Machine-learning estimates, not calculations

crystal	method	remark	result
MgAu(111)/WTe$_2$(001) interface	ML-predicted r2SCAN+rVV10	-	work of interfacial separation 0.7 J/m2
Li(110) on TiSi(001) (FeB structure)	ML-predicted r2SCAN+rVV10	this method has passed no lab check, and failed one on pairs that react	work of separation (WoS) 1.9 J/m2
CuPd(110) bonded to MgF$_2$(110)	ML-predicted r2SCAN+rVV10	this method failed a lab check: a work of adhesion's change between two substrates	work of separation (WoS) 0.6 J/m2
TiSi(210)/Ti$_6$Ge$_5$(110) interface	ML-predicted r2SCAN+rVV10	-	work of interfacial separation 3 J/m2
RuAl(110)/AlB$_2$(10$\bar{1}$1) interface	ML-predicted r2SCAN+rVV10	-	work of interfacial separation 4 J/m2
Mo$_2$GaC(10$\bar{1}$2)/NdTe(100) interface	ML-predicted r2SCAN+rVV10	-	work of interfacial separation 1.9 J/m2
PdTe$_2$(0001)/Al(100) interface	ML-predicted r2SCAN+rVV10	-	work of interfacial separation 1.1 J/m2
PtGe$_2$(101)/Ca(100) interface	ML-predicted r2SCAN+rVV10	-	work of interfacial separation 2.2 J/m2
FeAl$_6$(001)/tetragonal HfO$_2$(101) interface	ML-predicted r2SCAN+rVV10	this method failed a lab check: work of separation	work of interfacial separation 1.5 J/m2
R-3m LiCoO2(0001) on R-3c AlF3(10-14)	ML-predicted r2SCAN+rVV10	-	work of interfacial separation 0.9 J/m2
RuSb$_2$(110)/YScO$_3$(001) interface	ML-predicted r2SCAN+rVV10	-	work of interfacial separation 0.8 J/m2
PrMg(110)/Rh(100) interface	ML-predicted r2SCAN+rVV10	-	work of interfacial separation 4.2 J/m2
Pm-3m ErMg(100) on I41/a CaZnF4(001)	ML-predicted r2SCAN+rVV10	this method failed a lab check: work of separation	work of interfacial separation 2.9 J/m2
hexagonal NbN(10$\bar{1}$1)/V(100) interface	ML-predicted r2SCAN+rVV10	-	work of interfacial separation 4.5 J/m2
Mo$_2$N(001)/SrZn$_2$P$_2$(0001) interface	ML-predicted r2SCAN+rVV10	this method failed a lab check: work of separation	work of interfacial separation 1.6 J/m2
HfW$_2$(100)/Nb$_3$Te(100) interface	ML-predicted r2SCAN+rVV10	-	work of interfacial separation 5.6 J/m2
Sb$_2$Te(0001)/V(111) interface	ML-predicted r2SCAN+rVV10	-	work of interfacial separation 3 J/m2
Ir(001) bonded to LaAlO$_3$(10$\bar{1}$4)	ML-predicted r2SCAN+rVV10	this method failed a lab check: a work of adhesion's change between two substrates	work of separation (WoS) 1.8 J/m2
Pd(001) on ZrO2(210) (polar orthorhombic hafnia structure)	ML-predicted r2SCAN+rVV10	this method failed a lab check: a work of adhesion's change between two substrates	work of separation (WoS) 1.4 J/m2
PtTe(0001)/Tm(0001) interface	ML-predicted r2SCAN+rVV10	-	work of interfacial separation 2.5 J/m2
Ta(111)/Gd$_2$BiO$_2$(103) interface	ML-predicted r2SCAN+rVV10	-	work of interfacial separation 2.8 J/m2
RbI(110)/BaSnO$_3$(110) interface	ML-predicted r2SCAN+rVV10	-	work of interfacial separation 0.6 J/m2
RuAl(111)/Bi$_2$Ru$_2$O$_7$(111) interface	ML-predicted r2SCAN+rVV10	-	work of interfacial separation 2.9 J/m2
Ni$_3$P(100)/HfS$_2$(0001) interface	ML-predicted r2SCAN+rVV10	this method failed a lab check: work of separation	work of interfacial separation 1.1 J/m2
SrCaGe(101)/OsP$_2$(001) interface	ML-predicted r2SCAN+rVV10	-	work of interfacial separation 2.3 J/m2
Ta$_6$S(10$\bar{1}$)/V(110) interface	ML-predicted r2SCAN+rVV10	-	work of interfacial separation 4.4 J/m2
InNbO$_4$(010)/BeS(110) interface	ML-predicted r2SCAN+rVV10	-	work of interfacial separation 0.9 J/m2
Ru(0001) bonded to NiGe(011)	ML-predicted r2SCAN+rVV10	this method has passed no lab check, and failed one on pairs that react	work of separation (WoS) 3.2 J/m2
Re(0001) bonded to C49-structured TiSi$_2$(001)	ML-predicted r2SCAN+rVV10	this method has passed no lab check, and failed one on pairs that react	work of separation (WoS) 4 J/m2
LuPd(110) [Pm-3m] deposited on Tl2PtCl6(100) [Fm-3m]	ML-predicted r2SCAN+rVV10	this method failed a lab check: work of separation	work of interfacial separation 1.5 J/m2
MoP(10$\bar{1}$1)/Li(111) interface	ML-predicted r2SCAN+rVV10	-	work of interfacial separation 2.6 J/m2
Pb(111) bonded to corundum-structured Al$_2$O$_3$(11$\bar{2}$0)	ML-predicted r2SCAN+rVV10	this method failed a lab check: a work of adhesion's change between two substrates	work of separation (WoS) 0.5 J/m2